Compound & Symmetry & System & Theory & Remark & Result \\
\hline
Ca2Zn3Ga3Pd6 & Cmce & - & ML-r2SCAN & - & K_0 107 GPa \\
Ba3MgO4 & Pmc21 & neutral O-site vacancy, under oxygen-rich conditions & ML-HSE06 & - & E_f 5.73 eV \\
K0.5Na0.5TaO3/La0.5Bi0.5InO3 on SrTiO3(001) & - & - & an ML model of a dielectric-dependent hybrid + spin-orbit coupling & this method failed a lab check & barrier height for holes going from the first layer to the second layer -1.06 eV \\
CrMo6Se8 & R-3 & - & ML-r2SCAN & - & formation energy from the elements -0.59 eV atom⁻¹ \\
NiTe2 (0001)/MgSe (110) [F-43m] junction, fit 3 & - & - & ML-r2SCAN+rVV10 & this method failed a lab check & W_sep 0.28 J/m^2 \\
La2YHo2Sc3S12 & P-1 & neutral S-site vacancy, under sulfur-rich conditions & ML-r2SCAN & - & E_f 4.30 eV \\
In0.5Ga0.5As/InAs on InP(110) & - & - & ML-HSE06 + spin-orbit coupling & this method failed a lab check & barrier height for electrons going from the first layer to the second layer -0.09 eV \\
Rb12Cu2Te2Se4S7 & R3m & - & ML-r2SCAN+rVV10 & without LO-TO splitting & highest optical phonon frequency at Γ 380 cm-1 \\
In0.75Al0.25P/In0.5Al0.5As interface on In0.5Al0.5As0.75Sb0.25(001) & - & - & ML-HSE06 + spin-orbit coupling & this method failed a lab check & barrier height for holes going from the first layer to the second layer -0.18 eV \\
Ag2InGe & P63/mmc & - & ML-r2SCAN & - & electrical resistivity at 300 K 16.5 μΩ cm \\
CaMn8S16 & C2/m & - & ML-r2SCAN+rVV10 & - & formation energy from the elements -0.91 eV atom⁻¹ \\
LuBi2Mn3O11 & Pn-3 & (1 1 1) surface plane & an ML model of the study of adsorption in HSE06 (starting from r2SCAN's structures) & - & HSE06-calculated oxygen adsorption energy ΔE_O 3.20 eV \\
monoclinic BiVO4 (010)/Ag3PO4 (110) junction & - & - & ML-r2SCAN+rVV10 & this method failed a lab check & W_sep 0.89 J/m^2 \\
Fe (110) in contact with Ta3N5 (011) & - & - & ML-r2SCAN+rVV10 with HSE06 band edges & - & Schottky barrier height for electrons 0.18 eV \\
AuIn2/6H-SiC (0001) Schottky contact & - & - & ML-r2SCAN with HSE06 band edges & this method failed a lab check & Schottky barrier height for electrons 1.12 eV \\
As2W8Se13S16 & P-1 & - & ML-r2SCAN+rVV10 & - & K_0 27.8 GPa \\